compound & symmetry & system & theory & remark & result \\
\hline
rhombohedral NaC₃O₃N₃H₃Cl & R3m, No. 160 & - & ML-hybrid DFT (HSE06) & - & clamped-ion dielectric permittivity ε(∞) 2.43 \\
amorphous Hf53Y24Al23 oxynitride with 50% N & - & - & ML-r2SCAN+rVV10 & a learned potential made the glass & formation energy relative to the pure elements -2.61 eV/atom \\
orthorhombic Cd3 Ge2 Se4 Te1 & Imm2, No. 44 & (100) slab, from the bulk band edges & ML-hybrid DFT (HSE06) & - & ionisation energy 5.30 eV \\
YSc2GeC & P4/mmm & (201) surface & an ML model of the study of adsorption in HSE06+D4 (starting from r2SCAN's structures) & - & energy of adsorption of chlorine from D4-corrected HSE06 -3.35 eV \\
monoclinic C5 La6 & C2/m, No. 12 & (131) slab & ML-DFT (r2SCAN) & - & workfunction 2.48 eV \\
Ba4Te2SeS & P2/m & - & ML-r2SCAN+rVV10 & - & B_0 37.6 GPa \\
hexagonal Ga1 N2 Ti1 & P6₃/mmc, No. 194 & - & ML-r2SCAN+rVV10 & - & formation enthalpy -1.02 eV/atom \\
orthorhombic Mg2 Ni1 & Fddd, No. 70 & - & ML-DFT (r2SCAN) & - & predicted E_gap 0.00 eV \\
monoclinic Ca1 Cu1 N1 & C2/c, No. 15 & - & ML-DFT (r2SCAN) & without LO-TO splitting & top zone-centre optical mode 649 cm^-1 \\
Fr7CsTe & P-6m2 & - & ML-DFT (r2SCAN) & - & resistivity ρ at 300 K 30.9 μΩ·cm \\
rhombohedral I1 Mg4 O12 Sb1 Zn2 & R-3, No. 148 & - & ML-r2SCAN+rVV10 & - & electron effective mass m* 0.39 m_e \\
Si₂₅.₅Y₆.₃Al₃.₁O₆₅.₁ glass & - & - & ML-r2SCAN+rVV10 & a learned potential made the glass & volumetric mass density 2.86 g/cm3 \\